Q: What does ML-r²SCAN+rVV10 give for the (110) surface of BaZnSiS4 [Fdd2] (from the bulk band edges)?
A: The ionization potential is 6.58 eV.

Task: estimate the ML-r2SCAN result for Pr₂GeO₅ [C2/c].
Answer: electronic permittivity 3.58

Task: estimate the ML-HSE06 + spin-orbit coupling result for the AlAs₁₋ₓPₓ (x = 0.25)/AlₓGa₁₋ₓAs (x = 0.0625) heterojunction, coherently strained to (001)-oriented In₀.₂₅Al₀.₇₅As (remark: this method failed a lab check).
Answer: hole barrier from the first layer into the second -0.61 eV

Task: estimate the ML-r²SCAN+rVV10 result for Si2Ge4Te3S6 [P2].
Answer: shear modulus 11.8 GPa

Q: What does ML-r²SCAN with HSE06's shift give for amorphous Ta58Nb22Sr20 oxide (remark: a learned potential made the glass; this method failed a lab check)?
A: The predicted Tauc gap is 4.53 eV.

Task: estimate the ML-r²SCAN+rVV10 result for CsLi3Y3AsSeN3 [P-1].
Answer: predicted band gap 0.09 eV

Task: estimate the ML-r²SCAN+rVV10 result for an orthorhombic YScO₃(001)/hexagonal ZnO(112̄0) junction (remark: this method failed a lab check).
Answer: work of separation 2.03 J/m²

Q: What does ML-r²SCAN+rVV10 with HSE06 band edges give for monolayer HfSe2 on Ta2Se (remark: this method failed a lab check)?
A: The electron barrier is 0.18 eV.

Q: What does ML-r2SCAN give for CaLa₂PdCu₂Sn₃ [Amm2]?
A: The shear modulus is 38.0 GPa.

Q: What does ML-RPBE give for a (100)-oriented surface of Ni₆Cu₅ [C2/c]?
A: The adsorption energy of H by RPBE is -0.43 eV.

Task: estimate the ML-r²SCAN+rVV10 result for Sc₄GeAs₂Se [P2/m].
Answer: bulk modulus 88 GPa

Q: What does ML-r²SCAN+rVV10 give for P-3m1 Ag2F(10-10) on Pna21 ZnSiN2(010) (remark: this method failed a lab check)?
A: The work of separation is 1.95 J/m².